Neural-network predictions (not calculations).

ML-r2SCAN meta-GGA gives the (312) surface of MoNi<sub>4</sub>P (space group No. 12) an adsorption energy of HCOO by r2SCAN of -2.10 eV.

ML-r2SCAN meta-GGA predicts that the (20-1) surface of ZnSiAsP (space group No. 9) has a surface energy of 0.93 J/m².

ML-r²SCAN+rVV10 predicts that P212121 BaSiO3(001) on Fddd SrN6(011) (remark: this method failed a lab check) has a work of separation of 0.59 J/m².

ML-r²SCAN+U predicts that Mn<sub>2</sub>CoOF<sub>5</sub> (space group No. 8) has a mean electron effective mass of 7.6 electron masses.

ML-HSE06 hybrid DFT gives YVO<sub>4</sub> (space group No. 141) a static dielectric constant of 11.1.

ML-r²SCAN+rVV10 with HSE06 band edges gives P-4m2 InGaP2(001) [zincblende (100)] on Fm-3m Rb2O(111) a valence offset (film less substrate) of 0.58 eV.

ML-r2SCAN meta-GGA predicts that CuInSnTe4 (space group I-4) has a mean lattice thermal conductivity with one isotope of each element at 300 K by the Boltzmann equation in r2SCAN of 3.2 W/(m K).

ML-r2SCAN meta-GGA predicts that Y<sub>8</sub>O<sub>10</sub>(O<sub>2</sub>)F<sub>2</sub> (space group No. 12) has an estimated band gap of 4.36 eV.